Estimates for ideal, clean interfaces

Calculations on TaSi2 (10-10) (P6422) deposited on MoSi2 (001) (I4/mmm) with surrogate r²SCAN+rVV10 yield an ideal work of separation (W_sep) of 3.24 J m⁻². With surrogate r²SCAN+rVV10, we obtain for SrSn2As2 (0001) (R-3m) deposited on RuAl (100) (Pm-3m) an ideal work of separation (W_sep) of 2.7 J m⁻². Calculations on LaRh (001) (Cmcm) deposited on AgAlS2 (101) (I-42d) with surrogate r²SCAN+rVV10 (remark: this method failed a lab check: work of separation) yield an ideal work of separation (W_sep) of 1.84 J m⁻². Calculations on MnPt (110) (P4/mmm) deposited on RbBr (110) (Fm-3m) with surrogate r²SCAN+rVV10 (remark: this method failed a lab check: work of separation) yield an ideal work of separation (W_sep) of 0.56 J m⁻². Calculations on Ge4As2Te7 (0001) (R-3m) deposited on CuI (0001)B (P63mc) with surrogate r²SCAN+rVV10 yield an ideal work of separation (W_sep) of 0.23 J m⁻². Calculations on ZrTe (10-10) (P-6m2) deposited on Sr3BiN (100) (Pm-3m) with surrogate r²SCAN+rVV10 (remark: this method failed a lab check: work of separation) yield an ideal work of separation (W_sep) of 0.87 J m⁻². Calculations on V6C5 (0001) (P3112) deposited on TaS2 (0001) (P63/mmc) with surrogate r²SCAN+rVV10 yield an ideal work of separation (W_sep) of 1.54 J m⁻². With surrogate r²SCAN+rVV10, we obtain for Ti (0001) (P63/mmc) deposited on OsP2 (001) (Pnnm) (remark: this method failed a lab check: work of separation) an ideal work of separation (W_sep) of 5.3 J m⁻². Calculations on Ta5Si3 (110) (I4/mcm) deposited on NiAs (10-10) (P63/mmc) with surrogate r²SCAN+rVV10 yield an ideal work of separation (W_sep) of 3.53 J m⁻². Calculations on Y2BiO2 (103) (I4/mmm) deposited on LaYO3 (100) (Pnma) with surrogate r²SCAN+rVV10 (remark: this method failed a lab check: work of separation) yield an ideal work of separation (W_sep) of 1.32 J m⁻². Calculations on Co (100) (Fm-3m) deposited on HfN (100) (Fm-3m) with surrogate r²SCAN+rVV10 yield an ideal work of separation (W_sep) of 3.02 J m⁻². With surrogate r²SCAN+rVV10, we obtain for Ag (111)/NbSi2 (0001) (C40 structure) (remark: this method has passed no lab check, and failed one on pairs that react) a separation work of 2.25 J m⁻². With surrogate r²SCAN+rVV10, we obtain for Fm-3m ZrO2(110) on P-3m1 SrMg2N2(0001) an ideal work of separation (W_sep) of 1.7 J m⁻². Calculations on ThN (100) (Fm-3m) deposited on VH2 (111) (Fm-3m) with surrogate r²SCAN+rVV10 yield an ideal work of separation (W_sep) of 1.98 J m⁻². With surrogate r²SCAN+rVV10, we obtain for IrO2 (101) (P42/mnm) deposited on NbPd3 (001) (I4/mmm) an ideal work of separation (W_sep) of 4.69 J m⁻². With surrogate r²SCAN+rVV10, we obtain for CaMg2N2 (0001) (P-3m1) deposited on Li2PdO2 (001) (Immm) an ideal work of separation (W_sep) of 0.93 J m⁻². Calculations on MnSb (10-11) (P63/mmc) deposited on La2O2S (0001) (P-3m1) with surrogate r²SCAN+rVV10 (remark: this method failed a lab check: work of separation) yield an ideal work of separation (W_sep) of 1.05 J m⁻². With surrogate r²SCAN+rVV10, we obtain for Pt (100) (Fm-3m) deposited on LaMg2 (100) (Fd-3m) an ideal work of separation (W_sep) of 4.48 J m⁻². Calculations on Sr2TiO4 (110) (I4/mmm) deposited on InN (11-20) (P63mc) with surrogate r²SCAN+rVV10 yield an ideal work of separation (W_sep) of 1 J m⁻². With surrogate r²SCAN+rVV10, we obtain for Pd (001)/LaScO3 (001) (orthorhombic perovskite structure) (remark: this method failed a lab check: a work of adhesion's change between two substrates) a separation work of 1.6 J m⁻². With surrogate r²SCAN+rVV10, we obtain for ZrRu (110) (Pm-3m) deposited on Ag (100) (Fm-3m) an ideal work of separation (W_sep) of 2.77 J m⁻². Calculations on C2/m TaAs2(10-1) on P-3m1 La2O3(0001) with surrogate r²SCAN+rVV10 (remark: this method failed a lab check: work of separation) yield an ideal work of separation (W_sep) of 0.61 J m⁻². With surrogate r²SCAN+rVV10, we obtain for Cd (10-11) (P63/mmc) deposited on YPt2 (110) (Fd-3m) an ideal work of separation (W_sep) of 2.58 J m⁻². With surrogate r²SCAN+rVV10, we obtain for Nb3S4 (10-10) (P63/m) deposited on V3B2 (110) (P4/mbm) an ideal work of separation (W_sep) of 3.15 J m⁻².